ML estimates for real and hypothetical materials (not calculations).

Task: estimate the ML-r2SCAN+rVV10 with HSE06 band edges result for I4₁/amd dimolybdenum nitride (001) on P-4m2 InGaAs₂(100) [zincblende (110)], lattice match 4 (remark: this method failed a lab check).
Answer: electron Schottky barrier 0.10 eV

Q: What does ML-r2SCAN+rVV10 with HSE06 band edges give for P-6m2 MoC(11-20) on R-3m RbYS2(0001), fit 2 (remark: this method failed a lab check)?
A: The electron Schottky barrier is 2.88 eV.

Q: What does ML-r2SCAN+rVV10 with HSE06 band edges give for P6/mmm zirconium diboride (11-20) on C2/m aluminum tantalate (110) (remark: this method failed a lab check)?
A: The electron Schottky barrier is 1.53 eV.

Q: What does ML-r2SCAN+rVV10 with HSE06 band edges give for Fm-3m palladium(111) on Fddd silver selenate (111) (remark: this method failed a lab check)?
A: The electron Schottky barrier is 0.57 eV.

Q: What does ML-r2SCAN+rVV10 with HSE06 band edges give for I41/amd Sn(100) on P-4m2 HgCdTe2(001) [zincblende (100)] (remark: this method failed a lab check)?
A: The electron Schottky barrier is -0.15 eV.

Task: estimate the ML-r2SCAN+rVV10 with HSE06 band edges result for Fm-3m aluminum(100) on I-43d bismuth orthosilicate (110) (remark: this method failed a lab check).
Answer: electron Schottky barrier 1.87 eV

Task: estimate the ML-r2SCAN+rVV10 with HSE06 band edges result for P42/mnm CoGa3(111) on I-42m Cu2WS4(001) (remark: this method failed a lab check).
Answer: electron Schottky barrier 0.61 eV

Task: estimate the ML-r2SCAN+rVV10 with HSE06 band edges result for P-6m2 niobium nitride (10-10) on Fm-3m lithium oxide (111), lattice match 2 (remark: this method failed a lab check).
Answer: electron Schottky barrier 5.38 eV

Task: estimate the ML-r2SCAN+rVV10 with HSE06 band edges result for Fd-3m LaNi₂(110) on P3₁21 gallium arsenate (01-12) (remark: this method failed a lab check).
Answer: electron Schottky barrier 0.48 eV

Task: estimate the ML-r2SCAN+rVV10 with HSE06 band edges result for P-3m1 Ti2O(0001) on Fm-3m GeTe(100) (remark: this method failed a lab check).
Answer: electron Schottky barrier 0.25 eV

Task: estimate the ML-r2SCAN+rVV10 with HSE06 band edges result for P4₂/mnm molybdenum dioxide (101) on P4mm barium titanate (100) (remark: this method failed a lab check).
Answer: electron Schottky barrier 0.28 eV

Q: What does ML-r2SCAN+rVV10 with HSE06 band edges give for P-3m1 silver subfluoride (10-10) on I4/mcm barium ditelluride (101) (remark: this method failed a lab check)?
A: The electron Schottky barrier is 1.06 eV.

Q: What does ML-r2SCAN+rVV10 with HSE06 band edges give for Cmcm nickel monoboride (110) on Fm-3m calcium oxide (100) (remark: this method failed a lab check)?
A: The electron Schottky barrier is 2.35 eV.

Task: estimate the ML-r2SCAN+rVV10 with HSE06 band edges result for I41/amd Sn(100) on Pnnm In4Se3(010) (remark: this method failed a lab check).
Answer: electron Schottky barrier 0.21 eV

Task: estimate the ML-r2SCAN+rVV10 with HSE06 band edges result for P-3m1 Sb₂Te(0001) on Pnnm MgSb₂(010) (remark: this method failed a lab check).
Answer: electron Schottky barrier 0.66 eV

Q: What does ML-r2SCAN+rVV10 with HSE06 band edges give for P6₃mc Ru₇B₃(10-10) on P6₃/mmc potassium antimonide (10-10) (remark: this method failed a lab check)?
A: The electron Schottky barrier is -0.11 eV.

Task: estimate the ML-r2SCAN+rVV10 with HSE06 band edges result for P-3m1 Sb₂Te(0001) on Pmna PdP₂O₆(010) (remark: this method failed a lab check).
Answer: electron Schottky barrier 1.66 eV

Q: What does ML-r2SCAN+rVV10 with HSE06 band edges give for Pm-3m HfRu(110) on P4/nmm NaMgAs(101), lattice match 3 (remark: this method failed a lab check)?
A: The electron Schottky barrier is 0.29 eV.

Q: What does ML-r2SCAN+rVV10 with HSE06 band edges give for P4₂/mnm iridium oxide (100) on Cmc2₁ ZrGeTe₄(010) (remark: this method failed a lab check)?
A: The electron Schottky barrier is 0.53 eV.

Task: estimate the ML-r2SCAN+rVV10 with HSE06 band edges result for Pnnm chromium tetraboride (101) on Immm Sr₂PdO₃(001) (remark: this method failed a lab check).
Answer: electron Schottky barrier 0.79 eV

Q: What does ML-r2SCAN+rVV10 with HSE06 band edges give for R-3m PdCoO₂(01-12) on P4₁2₁2 tellurium dioxide (100) (remark: this method failed a lab check)?
A: The electron Schottky barrier is 1.95 eV.

Task: estimate the ML-r2SCAN+rVV10 with HSE06 band edges result for P-3m1 dititanium oxide (01-11) on Cmcm indium phosphate (112) (remark: this method failed a lab check).
Answer: electron Schottky barrier 0.81 eV

Q: What does ML-r2SCAN+rVV10 with HSE06 band edges give for P63/mmc C(0001) on R-3 CaPtF6(11-20), fit 2 (remark: this method failed a lab check)?
A: The electron Schottky barrier is 0.66 eV.

Task: estimate the ML-r2SCAN+rVV10 with HSE06 band edges result for Pm-3m NdZn(110) on Pnma calcium zirconate (010) (remark: this method failed a lab check; 4f levels left out).
Answer: electron Schottky barrier 1.06 eV

Task: estimate the ML-r2SCAN+rVV10 with HSE06 band edges result for Fm-3m Al(100) on P-3m1 SrMg2N2(0001) (remark: this method failed a lab check).
Answer: electron Schottky barrier 1.64 eV

Task: estimate the ML-r2SCAN+rVV10 with HSE06 band edges result for Im-3m V(110) on F-43m GaSb(111)B, fit 3 (remark: this method failed a lab check).
Answer: electron Schottky barrier 0.60 eV

Task: estimate the ML-r2SCAN+rVV10 with HSE06 band edges result for P6₃/mmc ruthenium(10-11) on Fm-3m K₂Pt(111) (remark: this method failed a lab check).
Answer: electron Schottky barrier -0.14 eV

Q: What does ML-r2SCAN+rVV10 with HSE06 band edges give for P-3m1 NiTe2(0001) on P-4m2 AlInP2(100) [zincblende (110)] (remark: this method failed a lab check)?
A: The electron Schottky barrier is 1.13 eV.

Q: What does ML-r2SCAN+rVV10 with HSE06 band edges give for Fd-3m LaRu₂(100) on C2/c zirconium molybdate (001) (remark: this method failed a lab check)?
A: The electron Schottky barrier is 0.43 eV.

Q: What does ML-r2SCAN+rVV10 with HSE06 band edges give for Fm-3m erbium antimonide (100) on F-43m indium arsenide (110) (remark: this method failed a lab check; 4f levels left out)?
A: The electron Schottky barrier is -0.34 eV.

Q: What does ML-r2SCAN+rVV10 with HSE06 band edges give for Pnma molybdenum digermanide (001) on Cmcm Sr₃Sn₂O₇(100), lattice match 2 (remark: this method failed a lab check)?
A: The electron Schottky barrier is 0.14 eV.

Q: What does ML-r2SCAN+rVV10 with HSE06 band edges give for I4/mmm Hf₃Te₂(001) on P6₃/mmc molybdenum disulfide (0001) (remark: this method failed a lab check)?
A: The electron Schottky barrier is 0.37 eV.